ML-r2SCAN+rVV10 predicts that PbS(100) grown on ZnO₂H₂(001) (remark: this method failed a lab check) has a work of separation W_sep of 0.78 J m-2. ML-r2SCAN+rVV10 gives Sr₃SnO(100) grown on Ge₄As₂Te₇(0001) (remark: this method failed a lab check) a work of separation W_sep of 1.07 J m-2. ML-r2SCAN+rVV10 gives Na(110) grown on Ta(110), coincidence cell 4 (remark: this method failed a lab check) a work of separation W_sep of 1.39 J m-2. ML-r2SCAN+rVV10 gives Ta₂O₅(111) grown on Ca₃GeO(110) (remark: this method failed a lab check) a work of separation W_sep of 1.88 J m-2. ML-r2SCAN+rVV10 predicts that AuZn(100) grown on fcc Co(111), coincidence cell 2 (remark: this method failed a lab check) has a work of separation W_sep of 3.21 J m-2. ML-r2SCAN+rVV10 gives SrTiO₃(110) grown on triclinic HfZrO₄(001) [baddeleyite (001)] (remark: this method failed a lab check) a work of separation W_sep of 2.24 J m-2. ML-r2SCAN+rVV10 gives AgI(110) grown on Ni₃Sn₄(100) (remark: this method failed a lab check) a work of separation W_sep of 1.18 J m-2. ML-r2SCAN+rVV10 gives P-3m1 Ta2C(01-11) on Cmcm Nb2B3(111) (remark: this method failed a lab check) a work of separation W_sep of 4.20 J m-2. ML-r2SCAN+rVV10 gives RuAl(100) grown on RbCaF₃(100) (remark: this method failed a lab check) a work of separation W_sep of 0.97 J m-2. ML-r2SCAN+rVV10 gives MgAu(100) grown on TiN(100) (remark: this method failed a lab check) a work of separation W_sep of 1.36 J m-2. ML-r2SCAN+rVV10 predicts that TiSi₂(001) (Fddd) grown on Mo₂N(001) (remark: this method failed a lab check) has a work of separation W_sep of 3.67 J m-2. ML-r2SCAN+rVV10 gives ThOSe(001) grown on GaAs(110) (remark: this method failed a lab check) a work of separation W_sep of 0.35 J m-2. ML-r2SCAN+rVV10 predicts that Ag₂ZnSnS₄(001) grown on GaP(100) (remark: this method failed a lab check) has a work of separation W_sep of 1.40 J m-2. ML-r2SCAN+rVV10 predicts that CaPdF₆(01-12) grown on Te₂SO₇(010) (remark: this method failed a lab check) has a work of separation W_sep of 0.25 J m-2. ML-r2SCAN+rVV10 gives P63/mmc WSe2(0001) on Pmc21 AlInN2(110) [wurtzite (10-10)], fit 2 (remark: this method failed a lab check) a work of separation W_sep of 0.47 J m-2. ML-r2SCAN+rVV10 gives AgAlSe₂(101) grown on Ba₂MgWO₆(110) (remark: this method failed a lab check) a work of separation W_sep of 0.95 J m-2. ML-r2SCAN+rVV10 predicts that ferroelectric orthorhombic HfO₂(100) grown on Cu₂HgGeS₄(001) (remark: this method failed a lab check) has a work of separation W_sep of 0.57 J m-2. ML-r2SCAN+rVV10 predicts that PbBrF(001) grown on Cu₂CdSiTe₄(110) (remark: this method failed a lab check) has a work of separation W_sep of 0.22 J m-2. ML-r2SCAN+rVV10 gives AlInN₂(100) [wurtzite (11-20)] grown on KLuS₂(0001) (remark: this method failed a lab check) a work of separation W_sep of 0.38 J m-2. ML-r2SCAN+rVV10 predicts that TiH₂(101) grown on SbI₃(10-11) (remark: this method failed a lab check) has a work of separation W_sep of 0.63 J m-2. ML-r2SCAN+rVV10 gives cubic PbTiO₃(100) grown on Zn₂V₂O₇(111) (remark: this method failed a lab check) a work of separation W_sep of 1.21 J m-2. ML-r2SCAN+rVV10 gives K₂PdCl₄(201) grown on SrZn₂As₂(0001) (remark: this method failed a lab check) a work of separation W_sep of 0.36 J m-2. ML-r2SCAN+rVV10 gives P63/mmc TaS2(0001) on I41/amd ZrSiO4(110) (remark: this method failed a lab check) a work of separation W_sep of 0.26 J m-2. ML-r2SCAN+rVV10 predicts that Pd₃Sn(110) grown on AlP(110) (remark: this method failed a lab check) has a work of separation W_sep of 2.37 J m-2. ML-r2SCAN+rVV10 predicts that Na₃P(10-10) grown on LiCl(100) (remark: this method failed a lab check) has a work of separation W_sep of 0.27 J m-2. ML-r2SCAN+rVV10 predicts that Pnma SrZrO3(010) on Cmcm YGe3(010) (remark: this method failed a lab check) has a work of separation W_sep of 2.16 J m-2. ML-r2SCAN+rVV10 predicts that Al₄C₃(0001) grown on tetragonal HfO₂(001) (remark: this method failed a lab check) has a work of separation W_sep of 1.02 J m-2. ML-r2SCAN+rVV10 predicts that Mo₂N(100) grown on SnO₂(100), coincidence cell 3 (remark: this method failed a lab check) has a work of separation W_sep of 2.87 J m-2. ML-r2SCAN+rVV10 predicts that Al(100) grown on CoSi(110) (remark: this method failed a lab check) has a work of separation W_sep of 2.64 J m-2. ML-r2SCAN+rVV10 gives V₈N(110) grown on RbLaS₂(10-14) (remark: this method failed a lab check) a work of separation W_sep of 1.56 J m-2. ML-r2SCAN+rVV10 gives hexagonal BN(0001) grown on BaS(100) (remark: this method failed a lab check) a work of separation W_sep of 0.32 J m-2. ML-r2SCAN+rVV10 gives PbTe(110) grown on In₂O₃(100) (remark: this method failed a lab check) a work of separation W_sep of 1.25 J m-2.